Neural-network predictions for real and hypothetical materials

Calculations on Sc2TcRh (P2_1/m) with ML-r2SCAN yield a plasma frequency of 4.04 eV. With ML-RPBE, we obtain for YZnAl3 (110) (I4mm) an adsorption energy of N by RPBE of -0.92 eV. With ML-r2SCAN, we obtain for Ti2NbGa (103) (P4/mmm) a work function of 4.22 eV. Calculations on BaTiGa2Al (I-4m2) with ML-r2SCAN yield a formation energy of -0.41 eV/atom. With ML-r2SCAN, we obtain for CaMgAlPN4 (Pc) a formation energy of -1.28 eV/atom. With ML-r²SCAN+rVV10 on a learned potential's paths, we obtain for S diffusing interstitially in Lu2SeS2 (R-3m) (path: the easiest) a migration barrier of 0.74 eV. With ML-r2SCAN, we obtain for the (112) surface of ZrCo2Cu (P4/mmm) a work function of 4.04 eV. With ML-r²SCAN+rVV10 with HSE06 band edges, we obtain for C2/m TaSb2(001) on Pm-3m ScF3(110) (remark: this method failed a lab check) an electron barrier of 1.85 eV.